Ni₄CoO₈ (space group C2/m)
functional: ML-PBEsol
intrinsic resistivity at 300 K: 34 μΩ cm

Ba4Sb3 (space group I-43d)
functional: ML-r²SCAN+rVV10
ΔHf: -1.3 eV atom⁻¹

MgSe₂ (space group Pa3̄), H(Se)
functional: ML-HSE06
remark: further charges may be stable
(+/0) donor level above the valence band: 0.6 eV

ordered Ge₀.₅Si₀.₅P (space group R3m)
functional: ML-HSE06
electronic part of the relative permittivity (εel): 9